O replacing N in Li<sub>3</sub>BN<sub>2</sub> (P2<sub>1</sub>/c, No. 14) was studied in ML-r²SCAN with HSE06 band edges (remark: further charges may be stable), where its (+1/0) charge transition level above the VBM equals 3.38 eV. CdZr<sub>4</sub>O<sub>4</sub>(PO<sub>4</sub>)<sub>4</sub> (P-1, No. 2) was studied in ML-r²SCAN+U, where its electron band mass equals 8.9 m₀.